FeGa2Te4 (2L)
functional: ML-r²SCAN+rVV10
remark: this method failed a lab check
separation energy per unit area: 0.264 J/m^2